Estimates from a network trained on simulations for known or invented materials

La3SnN in Pm-3m / ML-r²SCAN+rVV10 / shear modulus 45.9 GPa
HfCuAl in Imma, orthorhombic / ML-r2SCAN / shear modulus 89 GPa
Sr2Ba4Ni3N6 in I4mm / ML-r2SCAN / shear modulus 29.9 GPa
Nd2MoHfO6 in P2_1/c, monoclinic / ML-r2SCAN / shear modulus 72 GPa
CaIr2Zn5 in Immm / ML-r2SCAN / shear modulus 27.9 GPa
LaGaN2 in I-42d, tetragonal / ML-r²SCAN+D4 / shear modulus 42.6 GPa
TmCrO4F in P21/c / ML-r²SCAN+U / shear modulus 42.4 GPa
ZrPt3Al2 in Cmmm, orthorhombic / ML-PBEsol / shear modulus 76 GPa
ScCr3O9 in Cc, monoclinic / ML-r²SCAN+U / shear modulus 23.9 GPa
SrAlBS4 in P4_2/mnm, tetragonal / ML-r2SCAN / shear modulus 22.7 GPa
YPd2In2 in I4/mmm, tetragonal / ML-r2SCAN / shear modulus 18.7 GPa
La2BaHfO6 in P2_1/c, monoclinic / ML-r2SCAN / shear modulus 52 GPa
Ti5Ge5Mo6C6 in P6_3/mmc, hexagonal / ML-r2SCAN / shear modulus 113 GPa
Pd2Te3 in P-3m1, trigonal / ML-r²SCAN+rVV10 / shear modulus 24.4 GPa
HfCu2Sn in Fm-3m, cubic / ML-r2SCAN / shear modulus 31.1 GPa
Li2BaFeAlAs2Sb in Pmmn, orthorhombic / ML-r2SCAN / shear modulus 31.7 GPa
BaNa2SrSb2 in Cc / ML-r2SCAN / shear modulus 18.8 GPa
ZrMnCoSi in F-43m / ML-r2SCAN / shear modulus 105 GPa
Y2AlS in Cmcm, orthorhombic / ML-r²SCAN+rVV10 / shear modulus 49 GPa
Cd3TeO6 (cadmium orthotellurate) in P-1, triclinic / ML-r²SCAN+rVV10 / shear modulus 42.3 GPa
CaY2Hf3Te3 in I4/mmm / ML-r2SCAN / shear modulus 36.5 GPa
Sc2GaGe in Amm2, orthorhombic / ML-r2SCAN / shear modulus 64 GPa
HfZr2VSiIr2 in R3m, rhombohedral / ML-r²SCAN+rVV10 / shear modulus 81 GPa
PdCuAuGa in P-4m2, tetragonal / ML-r2SCAN / shear modulus 27.8 GPa
MnFe3Cl2F9 in C2/m / ML-r²SCAN+U / shear modulus 24.1 GPa
Mg3MnRh4 in P4/mmm, tetragonal / ML-r2SCAN / shear modulus 73 GPa
Sc2Ti2N3 in I4/mmm, tetragonal / ML-r2SCAN / shear modulus 133 GPa
Pt2LiCrO8 in Immm / ML-r2SCAN / shear modulus 80 GPa
Ba2Pd6SiSe in R-3m, rhombohedral / ML-r2SCAN / shear modulus 23.8 GPa
Ba6Sr4Nb6O25 in C2, monoclinic / ML-r2SCAN / shear modulus 57 GPa
CsBaTaNb4O9 in P4mm / ML-r2SCAN / shear modulus 110 GPa
Ca5AgAu6 in Immm, orthorhombic / ML-r2SCAN / shear modulus 20.0 GPa